Values estimated by a neural network for materials that may not exist (not calculations):

| Formula | Symmetry | Case | Method | Remark | Result |
|---|---|---|---|---|---|
| LaMo2SbO9 | R3m | La migration by the vacancy mechanism, charge: 3, path: the easiest | ML-HSE06 on a learned potential's paths | - | migration barrier 2.12 eV |
| Ca3MgAl2 | P4/mmm | - | ML-r2SCAN | - | bulk modulus 33.7 GPa |
| U3Fe4Ge4 | Immm | (100) surface | ML-r2SCAN | - | surface energy 1.57 J/m² |
| amorphous Ni78Zn12Ti10 oxide | - | - | ML-r2SCAN with HSE06's shift | a learned potential made the glass; this method failed a lab check | estimated Tauc gap 3.89 eV |
| Sr3GaN3 | P63/m | (0001) surface | ML-r2SCAN | - | ionization potential 3.66 eV |
| cubic Ag4 Mo1 O8 Te1 | F-43m, No. 216 | - | ML-r2SCAN | - | electronic permittivity by r2SCAN 4.95 |
| interface of GaAs1−xPx (x = 0.5625) with GaP1−xSbx (x = 0.8125) on a (110) GaAs substrate | - | - | ML-HSE06 + SOC | this method failed a lab check | electron barrier from the first layer into the second -0.19 eV |
| monoclinic germanium disulfide (GeS2) | P21, No. 4 | - | ML-r2SCAN | - | estimated band gap 2.61 eV |
| tetragonal Au1 Ir1 | I41/amd, No. 141 | - | ML-r2SCAN | - | estimated band gap 0.00 eV |
| Y3ZrSc2GaSi2 | Immm | - | ML-r2SCAN | - | plasma frequency 2.06 eV |
| sodalite-type Cd4Al6O12S | - | - | ML-r2SCAN | - | electronic permittivity 3.06 |
| orthorhombic Ga2 Pt1 Ti1 | Cmcm, No. 63 | - | ML-r2SCAN | - | plasma frequency 3.38 eV |
| monoclinic gallium(III) selenide (Ga2Se3) | Cc, No. 9 | substitutional Mg on the Ga site (Mg(Ga)) | ML-r2SCAN with HSE06 band edges | further charges may be stable | transition level above valence band (0/-1) 0.45 eV |
| tetragonal Hg1 Mn2 Se4 Sn1 | I-4, No. 82 | Sn vacancy (V(Sn)), at the chemical potential limit most favorable to the defect | ML-r2SCAN+rVV10 with HSE06 band edges | further charges may be stable | formation energy with Fermi level in mid gap 0.73 eV |
| Ba2V2Te2O11 | P21/m | - | ML-r2SCAN | - | energy of formation -2.37 eV per atom |
| rhombohedral sodium hexafluoroniobate (NaNbF6) | R-3, No. 148 | interstitial F (F(i)) | ML-r2SCAN with HSE06 band edges | further charges may be stable | transition level above valence band (+1/0) 1.46 eV |
| monoclinic BaBiO3(10-1)/tetragonal HgCdTe2(100) [zincblende (110)], lattice match 2 | - | - | ML-r2SCAN+rVV10 with HSE06 band edges | - | valence offset (film less substrate) -0.27 eV |
| orthorhombic Al1 Ba3 F9 | Pnma, No. 62 | interstitial F (F(i)) | ML-r2SCAN with HSE06 band edges | further charges may be stable | transition level above valence band (0/-1) 2.17 eV |
| tetragonal Ag5 K1 Te3 | P42/mnm, No. 136 | interstitial H (H(i)), at the chemical potential limit most favorable to the defect | ML-r2SCAN+rVV10 with HSE06 band edges | further charges may be stable | formation energy with Fermi level in mid gap 1.57 eV |
| monoclinic O13 Te5 Tl2 | P2/c, No. 13 | - | ML-r2SCAN+rVV10 | - | estimated band gap 2.23 eV |
| cubic V3Sn(110) on trigonal CaMg2As2(0001) | - | - | ML-r2SCAN+rVV10 | this method failed a lab check | work of separation 2.41 J/m² |
| Pb(100)–monolayer SnSe2 interface | - | - | ML-r2SCAN+rVV10 with HSE06 band edges | this method failed a lab check | electron barrier 0.06 eV |
| PbHg3S4 | I-42m | (102) surface, from the bulk band edges | ML-HSE06 | - | ionization potential 5.71 eV |
| amorphous La0.6P0.4O1.5/GaN interface | - | - | ML-r2SCAN with hybrid band edges | a learned potential made the glass; this method failed a lab check | electron barrier 2.75 eV |
| trigonal mercury ferrite (HgFe2O4) | P-31m, No. 162 | (0001) face | ML-r2SCAN | - | surface energy 0.62 J/m² |
| tetragonal BaWO4(001)/brownmillerite Ba2In2O5(100) | - | - | ML-r2SCAN+rVV10 with HSE06 band edges | - | valence offset (film less substrate) -2.77 eV |
| Cu alloyed with Re (T = 700 K) | - | - | ML-r2SCAN | - | free energy of segregation to grain boundaries -0.26 eV |
| rhombohedral LaAlO3(11-20)/perovskite GdGaO3(110) | - | - | ML-r2SCAN+rVV10 with HSE06 band edges | 4f levels left out | valence offset (film less substrate) 0.45 eV |
| tetragonal In1 Pt6 Zr1 | P4/mmm, No. 123 | - | ML-r2SCAN | - | plasma frequency 3.55 eV |
| interface of β-Al0.5In0.25Ga1.25O3 with β-AlxIn1−xGaO3 (x = 0.75) on a (−201) β-Al0.5Ga1.5O3 substrate | - | - | an ML model of a dielectric-dependent hybrid + SOC | this method failed a lab check | electron barrier from the first layer into the second 0.26 eV |
| amorphous SiO2/HfO2 with an oxide layer of 50% Sr and 50% Ti | - | - | ML-r2SCAN | a learned potential made the glass; this method failed a lab check; the HfO2 is largely crystalline | threshold shift -0.628 V |
| NaWS4 | P2 | - | ML-HSE06 | - | estimated band gap 2.11 eV |